Estimated by a model fitted to DFT

Task: estimate the surrogate HSE06 result for a Cu–N defect pair (CuSi–NO) in hafnon (HfSiO₄).
Answer: E_bind for neutral pair from neutral constituents (positive = bound) 2.67 eV

Q: What does ML-predicted HSE06 give for vacancy-assisted diffusion of substitutional Sn on Zn sites in zinc-blende ZnTe (space group F4̄3m, cubic) (neutral)?
A: The migration barrier is 1.53 eV.

Task: estimate the ML-HSE06 result for a N–Na defect pair (Nᵢ–Naᵢ) in baddeleyite-type HfO₂.
Answer: E_bind for (Nᵢ–Naᵢ)⁴⁺ formed from Nᵢ³⁺ + Naᵢ⁺ (positive = bound) -0.19 eV

Q: What does surrogate r2SCAN give for Bi migration by the interstitial mechanism in Al2O3 (space group R-3c) (corundum, charge +1)?
A: The migration barrier is 1.74 eV.

Q: What does ML-predicted HSE06 give for a Na–Sn defect pair (NaGa–SnGa) in cubic GaAs?
A: The E_bind for p-type limit, EF = Ev (positive = bound) is 0.25 eV.

Task: estimate the estimated r2SCAN result for C interstitial migration in rock-salt MgO (space group Fm3̄m, cubic) (-2 charge state).
Answer: migration barrier 2.16 eV

Q: What does ML-predicted HSE06 give for a Bi–Co defect pair (Bi_Si–Coᵢ) in 4H-SiC (remark: shallow levels aren't counted)?
A: The (2+/0) charge transition level above the VBM is 1.72 eV.

Task: estimate the ML-HSE06 result for an Al–Y defect pair (AlSi–YSi) in β-Si₃N₄ (remark: shallow levels aren't counted).
Answer: (−/2−) charge transition level above the VBM 1.78 eV

Q: What does surrogate HSE06 give for a Sr–Li defect pair (Sr_Sn–Liᵢ) in rutile SnO₂ (space group P4₂/mnm, tetragonal) (remark: shallow levels aren't counted)?
A: The acceptor ionization energy (0/−) is 0.82 eV.

Q: What does estimated HSE06 give for a W–W defect pair (WGa–WGa) in beta-Ga₂O₃?
A: The E_bind for Fermi level at the host's own trapped hole's level (positive = bound) is -4.26 eV.

Task: estimate the surrogate r2SCAN result for Ag migration by the interstitial mechanism in ZnS (space group F-43m) (zinc-blende, charge +2).
Answer: migration barrier 0.49 eV

Task: estimate the ML-predicted HSE06 result for a Sb–Mn defect pair (Sb_Si–Mnᵢ) in diamond cubic Si.
Answer: E_bind for n-type limit, EF = Ec (positive = bound) 0.2 eV